Crystal & Space group & Theory & Remark & top zone-centre optical mode [cm⁻¹] \\
\hline
MgHgSn$_{2}$As$_{4}$ & No. 82 & ML-r2SCAN+rVV10 & without LO-TO splitting & 293 \\
NaNbO3 & R-3 & ML-r2SCANh & without LO-TO splitting & 787 \\
Ag$_{3}$(SO$_{4}$)Cl & No. 215 & ML-DFT (r2SCAN) & without LO-TO splitting & 1059 \\
C$_{3}$H$_{10}$Cl$_{2}$N$_{2}$Pd & No. 57 & ML-r2SCAN+rVV10 & without LO-TO splitting & 3496 \\
FeO$_{3}$ & No. 12 & ML-r2SCAN+U+rVV10 & without LO-TO splitting & 1574 \\
Cu4Ni2Bi6SbO18 & R3 & ML-r2SCAN+U & without LO-TO splitting & 653 \\
Co$_{9}$Ti$_{3}$Si$_{16}$B$_{2}$O$_{50}$ & No. 8 & ML-r2SCAN+U & without LO-TO splitting & 1284 \\
Sr4SnO6 & R-3c & ML-DFT (r2SCAN) & without LO-TO splitting & 571 \\
SnH$_{6}$S$_{2}$Cl$_{3}$F$_{3}$ & No. 150 & ML-r2SCAN+rVV10 & without LO-TO splitting & 3092 \\
KYP$_{4}$O$_{12}$ (potassium yttrium polyphosphate) & No. 15 & ML-DFT (r2SCAN) & without LO-TO splitting & 1332 \\
Al$_{2}$TeO$_{6}$ & No. 60 & ML-DFT (r2SCAN) & without LO-TO splitting & 855 \\
LuBi$_{2}$O$_{4}$Cl & No. 123 & ML-DFT (r2SCAN) & without LO-TO splitting & 552 \\